# Values estimated by a neural network for possibly hypothetical materials (not simulated directly)

[ML-r²SCAN+rVV10] bilayer CeBr2 (remark: this method failed a lab check): separation work = 0.203 J/m^2
[ML-r²SCAN+rVV10] bilayer chromium (remark: this method failed a lab check): separation work = 0.403 J/m^2